Predictions of a model fitted to DFT (not simulated directly):

a-Al2O3 covered by Ta3Sb was studied in ML-r2SCAN meta-GGA (remark: a learned potential made the glass), where its unrelaxed work of separation equals 0.7 J/m².
Within ML-r2SCAN meta-GGA, a-SiO2 covered by RhAu (remark: a learned potential made the glass) is found to have a unrelaxed work of separation of 0.1 J/m².
Ba3Lu on amorphous HfO2 was studied in ML-r2SCAN meta-GGA (remark: a learned potential made the glass), where its unrelaxed work of separation equals 2.7 J/m².
Within ML-r2SCAN meta-GGA, a-Al2O3 covered by largely disordered AlPt (remark: a learned potential made the glass) is found to have a unrelaxed work of separation of 2.2 J/m².